Estimates, from a fitted model

# ML-estimated atomic volume [Å³]; ML-estimated incompressibility [GPa]; ML-estimated melting point [K]; ML-estimated characteristic Debye temperature [kelvins]
S5Ga4 21.9 40.3 1246 281
GeC6Cl2Se4 (No. 2) 22.1 10.1 558 163
PrMgCo4 (No. 191) 15.47 98 1374 282
Al3As3H9Ge3BO14 12.51 35.3 867 372
Na2Ni2(MoO4)3 13.39 60 1310 377
Sr4MnNb0.05Ta0.95O8 14.07 125 2090 418
Li3Sn 18.02 27.9 1062 340
Ce2Ga2Al 24.0 67 1433 268
BiSeBr0.79I0.21 29.7 24.7 795 135
Ba2ScGaSe5 27.9 43.1 1502 227
Rb3Pr2Y3O9 (No. 14) 17.73 84 1971 346
Y6Sb2Ru0.75Pt0.25 26.9 65 1751 243
Cd5Se2Br6 29.3 25.5 899 149
BaSn(VO4)2 15.61 53 1585 341
TlVAs0.2P1.8S7 23.3 21.4 922 203
KTaB2O6 12.85 54 1458 389
Al4Fe3NdO12 9.82 216 1770 678
Mg3Al2Si2 19.44 63 1057 491
P-1 BiB6N3H6Cl4 14.99 13.3 530 212
LiNdTiO4 11.89 124 1784 509
SrZrSb6Se6O6 21.5 45.1 1042 219
YPt(PO4)2 12.52 93 1436 412
NaRb2I8Au3 39.2 12.6 619 95.2
InBi2IO4 17.87 75 1316 249
Ag2IrF6 14.32 39.5 746 184
SrC2Co2 (No. 70) 13.68 110 1627 418
B5Re2O12 8.87 203 1454 687
NaYGa4Se8 25.1 36.3 1179 214
CrS2 16.58 59 1357 382
Ni12As5 12.15 168 1245 330
LuZn(WO4)2 11.71 159 1584 342
Li1.8Na0.2TiGeO5 11.06 89 1351 574